KLiReH9 (RT): ML-estimated highest zone-centre phonon frequency = 2200 cm-1